Estimates, from a fitted model

Columns: ML-estimated hardness [HV]; ML-estimated compression modulus [GPa]; ML-estimated formation energy [eV/atom]
Y2BaCuS5: 344 65 -2.0
Ho3Al5O12: 1545 190 -3.7
Mo0.02V0.98Te2: 151 34.6 -0.38
ZrNi2As4Pd2F2: 554 124 -1.0
I4/mcm Ta2SiMo5: 1285 259 -0.29
Cr2AlGe2: 493 106 -0.17
CuSbPbS1.28Se1.72: 114 35.3 -0.35
P63/mmc VInSi2Mo2: 670 181 -0.36
P63/mmc Ti1.73Cu1.27: 399 126 -0.09
La0.6Ho2.4NbO7: 877 139 -3.6
AlGa2SbC2O9: 572 64 -2.0
Ga4Tb: 329 75 -0.47
Pd7Ni4: 161 184 -0.04
Al2.9285Te2.0495Fe0.0088B0.0132: 242 36.7 -0.39
B5Pd: 2396 213 -0.14
B3Sb4: 881 83 0.12
CeP3: 555 74 -1.0
Fd-3m Ta2Ti: 421 155 -0.02
BiPtS: 346 102 -0.36
Si0.06Ge0.94N0.94: 1086 111 -0.21
Ce0.68Nd0.32B6: 2937 175 -0.53
P-3m1 Rb0.2Cs1.8PdC2: 221 28.4 -0.06
I-42d MnGaSe2: 194 49.9 -0.78
FeBS: 1009 134 -0.44
Ni0.7Ir1.3B: 1067 291 -0.27
Sr2H14Cl4O15: 91 26.8 -0.80
AgErTe2: 144 46.3 -1.0
Ba4F6O: 227 58 -3.9
Sr2La4YTaO12: 690 121 -3.6
Ta0.96Re0.04: 236 208 -0.04
Zn7Al4: 438 81 -0.08
Nb1.9Ge2.1: 829 174 -0.46